Estimates from a network trained on simulations.

Compound  Symmetry  Case  Theory  Remark  Result
amorphous gallium aluminum oxide (Al/(Ga+Al) = 0.06)  -  -  ML-DFT-r2SCAN  a learned potential made the glass  formation energy -2.29 eV atom⁻¹
amorphous Mo73W27  -  -  ML-DFT-r2SCAN  a learned potential made the glass  formation energy 0.37 eV atom⁻¹
SrS₂  I4₁/amd  -  ML-DFT-r2SCAN  -  electron effective mass m* 0.55 mₑ
BiOF(001) (P4/nmm) on a HfSiO₄(101) (I4₁/amd) substrate  -  -  ML-r²SCAN+rVV10 with HSE06 band edges  -  band offset VBM(BiOF) − VBM(HfSiO₄) -0.82 eV
InAs0.9375Sb0.0625/InP0.5Sb0.5 on Al0.875Ga0.125Sb(001)  -  -  ML-HSE06 with spin–orbit coupling  this method failed a lab check  band offset CBM(InP₀.₅Sb₀.₅) − CBM(InAs₀.₉₃₇₅Sb₀.₀₆₂₅) 0.51 eV
AgZn/α-Ga₂O₃(0001)  -  -  ML-r²SCAN with HSE06 band edges  this method failed a lab check  ΦBn 1.11 eV
Ba₇Sr₂AlFe₂B₆O₂₄  Pm  -  ML-DFT-r2SCAN  without LO-TO splitting  highest optical phonon frequency at Γ 1309 1/cm
(0 1 0) BaCoTeO₆ surface  C2/m  from the bulk band edges  ML-DFT-HSE06  -  ionisation energy 7.15 eV
amorphous aluminum boron silicon oxynitride (Al₀.₆₆B₀.₂₁Si₀.₁₃O₀.₉N₀.₄₄₃)  -  -  ML-r²SCAN+rVV10  a learned potential made the glass  Young's modulus 158 GPa
(0 0 1) Zn₅Sc₂Te₈ surface  P-4m2  -  ML-r²SCAN+rVV10  -  γ_surf 0.43 J m⁻²
La8CTe4Mg3  R-3m  -  ML-r²SCAN+rVV10  -  formation energy per atom -0.91 eV atom⁻¹
FeGe/InGaAs₂(001)  -  -  ML-DFT-r2SCAN  -  specific interface energy γi 1.47 J m⁻²
GdMgTlCu₂  Cmmm  -  ML-DFT-r2SCAN  -  bulk elastic modulus 70 GPa
Sc₃₁SbO₄₈  R3  -  ML-DFT-HSE06  -  predicted energy gap 3.67 eV
Ti₂GaN(10-10) (P6₃/mmc)/Al₂O₃(01-12) (R-3c) interface  -  -  ML-r²SCAN+rVV10  this method failed a lab check  work of separation 0.97 J m⁻²
ZnZr(SO₄)₃  R3c  -  ML-r²SCAN and HSE06  -  εs 7.8